Surrogate-model predictions

Calculations on the Cd_Si-O_C complex in 4H-SiC (space group P63mc) with ML-HSE06 (remark: shallow levels aren't counted) yield a E(0/-1) − E_VBM of 3.1 eV. Calculations on a nearest-neighbor pair of a Li_i interstitial and manganese on the hafnium site in monoclinic HfO2 with surrogate HSE06 (remark: shallow levels aren't counted) yield an energy of the 0/-1 transition above the valence band top of 2.49 eV. Calculations on Al on N's site next to Mg on Al's site in wurtzite AlN with surrogate HSE06 (remark: shallow levels aren't counted) yield a transition level above valence band (-1/-2) of 4.68 eV.